These calculated values have been blurred a little, so none is exact.

At the approximate r²SCAN level, the ΔE_m for 3D migration for diffusion of interstitial tantalum in zinc blende GaP (F-43m, cubic, q=0, unpaired electrons: 1) (remark: The search reached its limit of time before it had tried every likely hop, so a lower path is likelier than usual; If the spin changes on the way, to 3 unpaired electrons, the barrier in r2SCAN could be as low as 1.66 eV; If the spin changes on the way, to 3 unpaired electrons, the barrier in HSE06 could be as low as 1.70 eV) is 2.0 eV.
Evaluating the barrier to migration in the [0 1 0] direction for diffusion of interstitial sulfur in ordered crystalline InGaZnO4 (P2/m, monoclinic, q=+2) with approximate r²SCAN gives about 1.42 eV.
Entry for diffusion of interstitial hydrogen in tetragonal ZrO2 (P42/nmc, tetragonal, q=+1): approximate r²SCAN ΔE_m for 3D migration = 0.15 eV.
In the case of diffusion of interstitial phosphorus in corundum Al2O3 (R-3c, rhombohedral, q=-1), the ΔE_m for 3D migration from approximate r²SCAN is about 0.96 eV.
For a system consisting of Mo migration by the interstitial mechanism in GeO2 (P42/mnm, rutile, charge +5, unpaired electrons: 1) (remark: r2SCAN's barrier changed by +0.49 eV from the smaller supercell to the larger, so it may not be converged in the cell's size), the approximate r²SCAN barrier to migration in the [0 1 0] direction is about 2.43 eV.
